A fitted model's guesses for known or invented materials.

Crystal & Theory & Interfacial energy γ [J/m²] \\
\hline
TiB on GaN(10-10) & ML-DFT-r2SCAN & 0.8 \\